Machine-learning estimates, not calculations

We ran ML-predicted HSE06 on a complex of Si at the Zn position and H in an interstitial position (Si_Zn–H_i) in zinc-blende ZnSe and found that its complex binding energy (energy cost of separating the pair) for Si_Zn^•• + H_i′ -> (Si_Zn–H_i)^• is 1.6 eV.
We ran ML-HSE06 on a complex of Li in an interstitial position and a Si self-interstitial (Li_i–Si_i) in diamond cubic silicon (No. 227) and found that its complex binding energy (energy cost of separating the pair) for neutral pair from neutral constituents is 1.2 eV.
We ran ML-estimated HSE06 on a complex of Si at the Be position and F in an interstitial position (Si_Be–F_i) in bromellite (beryllium oxide) and found that its complex binding energy (energy cost of separating the pair) for neutral pair from neutral constituents is 5.09 eV.
We ran surrogate HSE06 on a complex of N at the O position and a missing Zr atom (N_O–v_Zr) in m-zirconia and found that its complex binding energy (energy cost of separating the pair) for N_O′ + v_Zr′′′′ -> (N_O–v_Zr)′′′′′ is -0.85 eV.
When a complex of Fe at the W position and Re at the W position (Fe_W–Re_W) in tungstenite (tungsten disulfide) (No. 194) is calculated with ML-predicted HSE06, the complex binding energy (energy cost of separating the pair) for Fe_W^× + Re_W^• -> (Fe_W–Re_W)^• is 0.01 eV.
When a complex of Se at the As position and N in an interstitial position (Se_As–N_i) in zinc-blende gallium arsenide is calculated with estimated HSE06, the complex binding energy (energy cost of separating the pair) for neutral pair from neutral constituents is 1.33 eV.
We ran surrogate HSE06 on a complex of Be on a lattice site and Fe on a lattice site (Be_C–Fe_C) in diamond (carbon) and found that its complex binding energy (energy cost of separating the pair) for Fermi level at the conduction band minimum is -0.97 eV.
When a complex of Fe at the Zr position and Mg at the Si position (Fe_Zr–Mg_Si) in zircon (ZrSiO4) is calculated with ML-HSE06, the complex binding energy (energy cost of separating the pair) for neutral pair from neutral constituents is 1.06 eV.
When a complex of B at the Ge position and N at the O position (B_Ge–N_O) in rutile germanium dioxide (No. 136) is calculated with ML-estimated HSE06, the complex binding energy (energy cost of separating the pair) for B_Ge^× + N_O^•• -> (B_Ge–N_O)^•• is 3.16 eV.
When a complex of Na at the Zr position and Si at the Hf position (Na_Zr–Si_Hf) in HZO (No. 7) (ordered alloy) is calculated with ML-estimated HSE06, the complex binding energy (energy cost of separating the pair) for Fermi level at the conduction band minimum is -0.47 eV.
When a complex of Be at the Al position and Sn at the Al position (Be_Al–Sn_Al) in wurtzite aluminum nitride is calculated with ML-predicted HSE06, the complex binding energy (energy cost of separating the pair) for neutral pair from neutral constituents is 4.39 eV.
We ran estimated HSE06 on a complex of Fe at the Al position and Hf at the Al position (Fe_Al–Hf_Al) in α-alumina and found that its complex binding energy (energy cost of separating the pair) for Fe_Al′ + Hf_Al′ -> (Fe_Al–Hf_Al)′′ is 1.17 eV.